Estimates, from a fitted model

ML-estimated Poisson's ratio
Sc1.2Mn1.8Si0.75Sb0.25: 0.22
Ni2.71Mn0.29Sn: 0.33
La0.7Ho2.3NbO7: 0.27
K7YW6S2O29: 0.28
AuBHf4N4: 0.29
Ho2Mo2N3: 0.28
Sr2Tb3Sb3O14: 0.27
Ti3Os2: 0.29